Surrogate-model predictions

| formula | method | remark | work of separation [J/m²] |
|---|---|---|---|
| Y-terminated aluminium diboride-type YB2(11−21)–Rh(111) interface | surrogate r²SCAN+rVV10 | this method has passed no lab check, and failed one on pairs that react | 3.52 |
| YPd3(110) (Pm-3m) covered by TiSi(001) (Pnma) | surrogate r²SCAN+rVV10 | - | 3.4 |
| NiSb(10-11) (P63/mmc) covered by AuSn4(001) (Ccce) | surrogate r²SCAN+rVV10 | - | 1.74 |
| B-type pentoxide-type Ta2O5(111)–Sn(100) interface | surrogate r²SCAN+rVV10 | this method failed a lab check: a work of adhesion's change between two substrates | 0.46 |
| Ni3N(10-11) (P6322) covered by Bi(01-12) (R-3m) | surrogate r²SCAN+rVV10 | - | 2.56 |
| Pm-3m TiRu(111) on Pmmn Cu3Al(001) | surrogate r²SCAN+rVV10 | - | 3.79 |
| MnF2(110) (P42/mnm) covered by Al(110) (Fm-3m) | surrogate r²SCAN+rVV10 | this method failed a lab check: work of separation | 1.11 |
| Ba2BiSbO6(11-20) (R-3) covered by Y3Al5O12(110) (Ia-3d) | surrogate r²SCAN+rVV10 | - | 1.72 |
| rock salt-type MgO(110)–Na(110) interface | surrogate r²SCAN+rVV10 | this method failed a lab check: a work of adhesion's change between two substrates | 1.08 |
| B(11-20) (R-3m) covered by SiO2(100) (P41212) | surrogate r²SCAN+rVV10 | - | 3.02 |
| Pm-3m ZrRu(111) on Fm-3m MgO(100) | surrogate r²SCAN+rVV10 | this method failed a lab check: work of separation | 1.08 |
| P42/mnm TiO2(100) on Fm-3m PbSe(100) | surrogate r²SCAN+rVV10 | - | 0.3 |
| lithiophosphate-type Li3PO4(110)–TiN(001) interface | surrogate r²SCAN+rVV10 | this method failed a lab check: a work of adhesion's change between two substrates | 0.8 |
| HfRu(100) (Pm-3m) covered by MnSb(10-10) (P63/mmc) | surrogate r²SCAN+rVV10 | - | 2.95 |
| Fm-3m Au(111) on Pm-3m Ti3InN(100) | surrogate r²SCAN+rVV10 | - | 2.86 |
| Im-3m Li(111) on P63/mmc Os(0001) | surrogate r²SCAN+rVV10 | - | 2.72 |